Neural-network predictions for known or invented materials (not calculations)

Calculations on the (010) face of Ge2MgS3 in Cc, no. 9 with ML-r2SCAN+rVV10 yield an ionization energy of 5.3 eV.
Calculations on the (001) face of FO4Sr2V in I4_1/amd, no. 141 with ML-r²SCAN yield an ionization energy of 5.7 eV.